Properties predicted by machine learning (not calculations)

When orthorhombic SrHfO3(010) on a tetragonal MgF2(110) substrate is calculated with ML-r²SCAN+rVV10 with HSE06 band edges, the band offset VBM(film) − VBM(substrate) is 3.2 eV.

We ran ML-r2SCAN meta-GGA on SrNdAlGeO6 [I-4] and found that its ε_elec from r2SCAN is 4.0.